ML estimates for known or invented materials.

| Compound | Space group | System | Theory | Remark | Result |
|---|---|---|---|---|---|
| Au3S4 | R-3m | Au–S antisite pair, charge: 0 | ML-r2SCAN+rVV10 | - | antisite pair formation energy (nearby sites) 1.54 eV |
| NbAlCuNiIrRh8 | Pmm2 | - | ML-r2SCAN | - | bare plasma frequency ω_pl 3.63 eV |
| Y3Te2Se | C2/m | - | ML-r2SCAN | - | modulus of rigidity 32.1 GPa |
| LaOBr(001)/AlInAs2(112) [zincblende (110)] stack | - | - | ML-r2SCAN+rVV10 with HSE06 band edges | - | VBO (LaOBr relative to AlInAs2) -2.56 eV |
| Fm-3m TiN(100) on P4/nmm Bi2OS2(001) | - | - | ML-r2SCAN+rVV10 | this method failed a lab check | work of separation 0.85 J/m2 |
| melt-quenched amorphous Al0.51Si0.49O0.85N0.59 | - | - | ML-r2SCAN+rVV10 | a learned potential made the glass | formation energy per atom -2.24 eV atom⁻¹ |
| YGG (yttrium gallium garnet) | - | Y vacancy defect (VY), at the chemical potential limit most favorable to the defect | ML-r2SCAN with HSE06 band edges | further charges may be stable | defect formation energy at mid-gap 3.78 eV |
| MgPt12Si6 | Cmc21 | - | ML-r2SCAN | - | predicted VBM–CBM gap 0.00 eV |